These calculated values have been blurred a little, so none is exact.

For the Ca–vacancy complex (Ca_Y–V_Y) in bixbyite yttrium(III) oxide (remark: Ca_Y–v_Y(+2) can rearrange into a lower defect; the host may rearrange around Ca_Y–v_Y(+2); the host may rearrange around Ca_Y–v_Y(+1)), we find the approximate PBE0 (1+/2+) charge transition level above the VBM to be about 0.27 eV.
We consider the In–Li complex (In_Ga–Li_i) in gallium(III) nitride, for which the approximate HSE06 pairing energy (neutral defects, > 0 is attractive) is 0.1 eV.
Property: segregation energy relative to bulk germanium; system: Li as an interstitial at the interface of Si0.5Ge0.5 on Ge(001) (1.55×10¹⁴ per cm²) (remark: the alloy is an ordered stand-in); approximate HSE06 value: about -0.13 eV.
The value we adopt for the approximate r2SCAN partitioning energy (bulk Ge minus bulk Si0.25Ge0.75) of interstitial Li at the Ge/Si0.25Ge0.75(001) interface (1.59×10¹⁴/cm²) (remark: the alloy is an ordered stand-in) is about 0.03 eV.
The approximate r2SCAN number for the 3D migration barrier of Ru migration by the interstitial mechanism in Y2O3 (Ia-3, bixbyite, charge +1, unpaired electrons: 1) (remark: If the spin changes on the way, to 3 unpaired electrons, the barrier in r2SCAN could be as low as 2.10 eV; If the spin changes on the way, to 3 unpaired electrons, the barrier in HSE06 could be as low as 2.14 eV) is 2.34 eV.
